Estimates for ideal, clean interfaces

Formula, Method, Remark, Result
tetragonal titanium trialuminide (101) deposited on orthorhombic platinum silicide (101), ML-r2SCAN+rVV10, -, work of separation (WoS) 3.3 J/m^2
orthorhombic platinum silicide (011) deposited on orthorhombic InGaN2(010) [wurtzite (10-10)], ML-r2SCAN+rVV10, this method failed a lab check: work of separation, work of separation (WoS) 3.44 J/m^2
tetragonal Mo3B2(110) deposited on tin selenide (100) [Pnma], ML-r2SCAN+rVV10, this method failed a lab check: work of separation, work of separation (WoS) 2.24 J/m^2
orthorhombic antimony trisulfide (100) deposited on tetragonal tin monoxide (001), ML-r2SCAN+rVV10, -, work of separation (WoS) 0.26 J/m^2
rhombohedral bismuth selenide (0001) deposited on rhombohedral zinc metagermanate (0001), ML-r2SCAN+rVV10, -, work of separation (WoS) 0.38 J/m^2
perovskite lanthanum rhodate (100) deposited on fluorite calcium fluoride (110), ML-r2SCAN+rVV10, -, work of separation (WoS) 1.23 J/m^2
C15 NdPt2(111) deposited on half-Heusler HoAuSn(110), ML-r2SCAN+rVV10, this method failed a lab check: work of separation, work of separation (WoS) 2.73 J/m^2
tetragonal titanium diantimonide (101) deposited on rhombohedral RbDyO2(0001), ML-r2SCAN+rVV10, this method failed a lab check: work of separation, work of separation (WoS) 0.32 J/m^2
I4/mcm CuAl2(211) on F-43m GaSb(110), ML-r2SCAN+rVV10, this method failed a lab check: work of separation, work of separation (WoS) 1.15 J/m^2
Rh(001) on MoSi2(110) (molybdenum disilicide structure), ML-r2SCAN+rVV10, "this method has passed no lab check, and failed one on pairs that react", interfacial cleavage energy 5.12 J/m^2
tetragonal tantalum dioxide (100) deposited on MAX-phase V2GaC(0001), ML-r2SCAN+rVV10, -, work of separation (WoS) 3.49 J/m^2
Fm-3m Ag(100) on R-3m CuInO2(01-12), ML-r2SCAN+rVV10, this method failed a lab check: work of separation, work of separation (WoS) 1.18 J/m^2
P4/mbm V3B2(110) on P6/mmm AlB2(0001), ML-r2SCAN+rVV10, -, work of separation (WoS) 5.88 J/m^2
cubic vanadium dihydride (110) deposited on cubic rubidium oxide (111), ML-r2SCAN+rVV10, this method failed a lab check: work of separation, work of separation (WoS) 0.46 J/m^2
Fm-3m Pt(111) on Fd-3m YIr2(111), ML-r2SCAN+rVV10, -, work of separation (WoS) 4.67 J/m^2
hexagonal hafnium(0001) deposited on cubic Co2MnGa(100), ML-r2SCAN+rVV10, -, work of separation (WoS) 5.11 J/m^2